To the reader: each result here is what a machine-learned model estimates the named functional would give, not a calculation or measurement. Some random noise has been added.

Within the surrogate r2SCAN approximation, the bulk-to-interface segregation energy for the HfMo2/Si(110) heterointerface hosting a single F interstitial (remark: an idealized interface) takes the value about -1.43 eV.
Modelling a single Si atom replacing Ge at the junction of Hf3Si2 and Ge(111) (remark: an idealized interface) with surrogate r2SCAN, one finds that the segregation energy (minimum dopant energy over interface sites minus its energy within the semiconductor) is 0.0 eV.
Evaluating the interfacial segregation energy (energy at the preferred interface site, taking the semiconductor interior as zero) for the Au3Cu/Si(001) heterointerface hosting Sb on a host lattice site (remark: an idealized interface) with surrogate r2SCAN gives -0.4 eV.
[surrogate r2SCAN] The bulk-to-interface segregation energy for C at an interstitial site at the interface between amorphous Sn0.6Zn0.4O1.6 and Si(001) (remark: an idealized interface; a learned potential made the glass) is -0.4 eV.
With exchange and correlation described by surrogate r2SCAN, the interface segregation energy (lowest-energy interface site minus semiconductor bulk site) for Bi on the Si sublattice where MoN (rock salt) meets Si(110) (remark: an idealized interface) is -0.7 eV.
With the surrogate r2SCAN functional, the segregation energy (dopant energy at the best interface site minus that inside the semiconductor) for Mg on a host lattice site at the interface between Sr (fcc) and Ge(111) (remark: an idealized interface) works out to about -0.39 eV.
For the Hf_i defect at an interface site in the HfSi/SiGe(110) stack (remark: an idealized interface), the interfacial dopant segregation energy expected from surrogate r2SCAN is -2.74 eV.
When the Ta_i defect in the interfacial region of Li (bcc)/Si(111) (remark: an idealized interface) is treated with surrogate r2SCAN, the segregation energy per dopant atom is -0.5 eV.
For one Cu atom in an interstitial position at an interface site in the Ti5Sn3/Si(111) stack (remark: an idealized interface), we find the surrogate r2SCAN interfacial segregation energy to be about -2.10 eV.
For V3Ge (relaxed from COD 1538974) on Si(110) with the Ta interstitial at the interface (remark: an idealized interface), the segregation energy (minimum dopant energy over interface sites minus its energy within the semiconductor) expected from surrogate r2SCAN is -2.7 eV.
For Be on a host lattice site sitting between the RhSi film and the SiGe(110) surface (remark: an idealized interface), we find the surrogate r2SCAN segregation energy (final minus initial energy as the dopant leaves the semiconductor interior for the best interface site) to be -0.92 eV.
The short answer is that the surrogate r2SCAN segregation energy (negative when the best interface site is more stable than a site inside the semiconductor) for substitutional S on the Si site at the LaCu2/Si(111) interface (remark: an idealized interface) is -2.1 eV.
